Q: What does ML-r2SCAN+rVV10 give for a film of tetragonal BaTe₃ (100) on orthorhombic OsP₂ (010) (remark: this method failed a lab check)?
A: The work of separation is 1.06 J/m².

Q: What does ML-RPBE give for the (1 0 4) face of RuPd₃In₄ (P4/mmm, No. 123)?
A: The adsorption energy of H by RPBE is -0.30 eV.

Task: estimate the ML-r2SCAN+rVV10 result for AgBiTeSe (Pnma).
Answer: hole mass 0.77 m_e

Task: estimate the ML-r2SCAN+rVV10 result for Ag (001) bonded to β-gallia-structured Ga₂O₃ (100) (remark: this method failed a lab check).
Answer: work of separation 0.70 J/m²

Task: estimate the ML-r²SCAN result for the (11-26) face of Ba₂Pd₃Ge (R-3m, No. 166).
Answer: work function 2.37 eV

Task: estimate the ML-r2SCAN with HSE06's shift result for amorphous Zn27Sn21Si14S38 (remark: a learned potential made the glass; this method failed a lab check).
Answer: estimated Tauc gap 1.04 eV

Task: estimate the ML-r²SCAN result for La₅Y₅Pt₂Au₄Se₂ (R-3m, No. 166).
Answer: formation energy -1.18 eV per atom

Q: What does ML-r²SCAN give for Li₁₉Zr₉CN₁₇ (Cm, No. 8) (temperature: 300 K)?
A: The isotopically pure lattice thermal conductivity is 6.4 W/(m K).

Q: What does ML-r²SCAN give for Zr₂Au₄Al₃ (Cmce, No. 64)?
A: The plasma frequency is 3.04 eV.

Task: estimate the ML-r²SCAN result for the neutral Os vacancy (V(Os)) in AlOs₄CN₂ (P-42m, No. 111) (at the Os-rich extreme).
Answer: formation energy 0.91 eV

Task: estimate the ML-r²SCAN result for a dilute Ge dopant in Ti (P6₃/mmc, No. 194).
Answer: heat of solution from its element -1.35 eV

Q: What does ML-r²SCAN give for La₂NbSi (Amm2, No. 38)?
A: The shear modulus is 23.5 GPa.

Q: What does an ML model of the study of a defect (r2SCAN+rVV10, against HSE06's band edges) give for Ni at an interstitial site (Niᵢ) in BiGa₃S₄ (Cc, No. 9) (remark: further charges may be stable)?
A: The defect's formation energy in mid-gap, under the growth that favours it is 0.94 eV.

Task: estimate the ML-r2SCAN+rVV10 result for Nb (110)/ML GaTe.
Answer: unrelaxed work of separation 1.38 J/m²

Task: estimate the ML-r²SCAN result for the (101) surface of Na4NbO4 (I4/m).
Answer: surface energy 0.44 J/m²

Task: estimate the ML-HSE06 + SOC result for In0.3125Ga0.6875As/AlAs0.875Sb0.125 on GaAs(001) (remark: this method failed a lab check).
Answer: hole barrier from the first layer into the second 0.40 eV

Q: What does ML-r²SCAN give for Sc₅O₅N (Cm, No. 8)?
A: The shear modulus is 114 GPa.

Task: estimate the ML-r²SCAN result for Ga/Si site exchange in SrGa₂Si₂ (P-3m1, No. 164) (charge: 0).
Answer: energy to exchange two nearby atoms 0.60 eV

Q: What does ML-r2SCAN and HSE06 give for YAu₂(SO₄)₄ (P2₁/c, No. 14)?
A: The static dielectric constant is 6.6.

Task: estimate the ML-r2SCAN+rVV10 result for La₂Br₅ (P2₁/m, No. 11).
Answer: electron effective mass 4.2 electron masses

Q: What does ML-HSE06 give for Cu₃TaNbO₈ (P1, No. 1)?
A: The estimated band gap is 3.29 eV.

Task: estimate the ML-r²SCAN result for ScPd on GaSb(001).
Answer: interface energy 0.21 J/m²

Task: estimate the ML-r2SCAN+rVV10 result for the TaCoTe₄ bilayer (remark: this method failed a lab check).
Answer: work of separation 0.357 J/m²

Task: estimate the ML-r2SCAN+rVV10 result for K(110) on ZrSiO4(100) (zircon structure) (remark: this method failed a lab check).
Answer: work of separation 0.58 J/m²

Task: estimate the ML-r2SCAN with HSE06 band edges result for a ZrW₂ contact to AlGaN₂ (000-1) (remark: this method failed a lab check).
Answer: electron barrier 0.97 eV

Task: estimate the ML-r2SCAN with HSE06 band edges result for Ge on As's site in CaCuAs (P63/mmc) (remark: further charges may be stable).
Answer: transition level above valence band (0/-1) 0.00 eV

Task: estimate the ML-r²SCAN result for the (112) surface of Na2BeSiSe4 (Pc).
Answer: surface energy 0.32 J/m²

Task: estimate the ML-HSE06 result for CsFrMgH₄ (C2/m, No. 12).
Answer: estimated band gap 3.91 eV

Q: What does ML-HSE06 give for V(SbO₄)F (C2/c, No. 15)?
A: The electronic permittivity is 3.99.

Task: estimate the ML model of the study of a defect (r2SCAN, against HSE06's band edges) result for Mg at the Na position (Mg(Na)) in Na₃InO₃ (Pnma, No. 62) (remark: further charges may be stable).
Answer: defect's formation energy in mid-gap, under the growth that favours it -0.29 eV

Task: estimate the ML-HSE06 + SOC result for In0.0625Al0.9375As/In0.4375Al0.5Ga0.0625P on AlAs(001) (remark: this method failed a lab check).
Answer: electron barrier from the first layer into the second -0.06 eV

Q: What does ML-r²SCAN give for Ti₇MoC₈ (Pc, No. 7)?
A: The plasma frequency is 3.42 eV.